| compound | symmetry | method | static ε$_r$ |
|---|---|---|---|
| triclinic BaAl$_2$SiO$_6$ | P-1, no. 2 | ML-r2SCAN | 8.7 |
| SrZnOSe | Cmcm | ML-r2SCAN | 15.3 |